ML estimates

## cubic CsPbBr3(100)/Nb2Se9(001) junction
ML-r²SCAN+rVV10 results
interface dipole Δ: -0.2 eV

## Al(110)/CuAlS2(101) junction
ML-r²SCAN+rVV10 results
interface dipole Δ: -0.7 eV